Estimated by a model fitted to DFT

formula, theory, remark, ideal work of separation (W_sep) [J/m²]
calcium (100)/trinickel silicide (100) stack, ML-r2SCAN+rVV10, -, 2.64
magnesium (0001)/HgIn (10-14) stack, ML-r2SCAN+rVV10, -, 1.31
Pnma ZrPtGe(101) on R-3m NaTmS2(0001), ML-r2SCAN+rVV10, this method failed a lab check: work of separation, 1.1
titanium trialuminide (101)/SrBi2O4 (100) stack, ML-r2SCAN+rVV10, this method failed a lab check: work of separation, 1.05
NbRuSb (110)/lanthanum zirconate (110) stack, ML-r2SCAN+rVV10, -, 1.26
F-43m CuI(110) on Pm-3m SrZrO3(100), ML-r2SCAN+rVV10, -, 0.62
TiGa3 (001)/Ti3O (0001) stack, ML-r2SCAN+rVV10, -, 4.1
calcium molybdate (112)/Ag2BaSnS4 (001) stack, ML-r2SCAN+rVV10, -, 0.78